# Machine-learning estimates for possibly hypothetical materials

When the GeSn (Sn content 12.5%)–SiGe (Ge content 25%) heterointerface, coherently strained to (110)-oriented Si is calculated with ML-HSE06+SOC (remark: this method failed a lab check), the hole barrier from the first layer into the second is 1.08 eV.